Compound & Theory & Remark & n-SBH [eV] \\
\hline
CaGe–AlGaSb$_{2}$(110) interface & ML-r²SCAN with HSE06 band edges & this method failed a lab check & 0.3 \\
WRh$_{3}$–c-BN(110) interface & ML-r²SCAN with HSE06 band edges & this method failed a lab check & 3.1 \\
Rh$_{2}$Si–SiGe(100) interface & ML-r²SCAN with HSE06 band edges & this method failed a lab check & 0.7 \\
NbAu$_{2}$–indium phosphide (100) interface & ML-r²SCAN with HSE06 band edges & this method failed a lab check & 0.4 \\
Hf$_{2}$Ga$_{3}$–zinc oxide (0001) interface & ML-r²SCAN with HSE06 band edges & this method failed a lab check & -0.9 \\
zirconium carbide–SiGe(100) interface & ML-r²SCAN with HSE06 band edges & this method failed a lab check & 0.5 \\
MgPd–AlGaN$_{2}$(0001) interface & ML-r²SCAN with HSE06 band edges & this method failed a lab check & 1.9 \\
LaZn4 on GaSb(001) & ML-r²SCAN with HSE06 band edges & this method failed a lab check & 0.2 \\
HfW2 on F-terminated diamond(111) & ML-r²SCAN with HSE06 band edges & this method failed a lab check & 0.8 \\
NbH2 on CdZnTe2(110) & ML-r²SCAN with HSE06 band edges & this method failed a lab check & 0.5 \\
TiOs–O-terminated diamond(100) interface & ML-r²SCAN with HSE06 band edges & this method failed a lab check & 3.6 \\
ZrW$_{2}$–Cd$_{2}$SeTe(110) interface & ML-r²SCAN with HSE06 band edges & this method failed a lab check & -0.3 \\
Y5Si3 on InGaP2(001) & ML-r²SCAN with HSE06 band edges & this method failed a lab check & 0.5 \\
diiridium phosphide–β-Ga$_{2}$O$_{3}$(001) interface & ML-r²SCAN with HSE06 band edges & this method failed a lab check & 0.8 \\
lanthanum dicarbide–β-Ga$_{2}$O$_{3}$(001) interface & ML-r²SCAN with HSE06 band edges & this method failed a lab check & 0.0 \\
ZrOs2 on AlGaN2(0001) & ML-r²SCAN with HSE06 band edges & this method failed a lab check & 1.0 \\
VPt2 on 4H-SiC(000-1) & ML-r²SCAN with HSE06 band edges & this method failed a lab check & 1.1 \\
Y2Au on AlGaAs2(001) & ML-r²SCAN with HSE06 band edges & this method failed a lab check & 0.4 \\
Cu on α-Ga2O3(0001) & ML-r²SCAN with HSE06 band edges & this method failed a lab check & 1.6 \\
hafnium disilicide–cadmium sulfide (000$\bar{1}$) interface & ML-r²SCAN with HSE06 band edges & this method failed a lab check & 0.4 \\
Nb3Ga on Si(110), with segregated Er & ML-r²SCAN with HSE06 band edges & this method failed a lab check; 4f levels left out & 0.3 \\
Mo$_{3}$Ge–gallium nitride (000$\bar{1}$) interface & ML-r²SCAN with HSE06 band edges & this method failed a lab check & 0.9 \\
Nb3Te on AlGaN2(0001) & ML-r²SCAN with HSE06 band edges & this method failed a lab check & 1.3 \\
V$_{3}$Sn–zinc oxide (10$\bar{1}$0) interface & ML-r²SCAN with HSE06 band edges & this method failed a lab check & -0.2 \\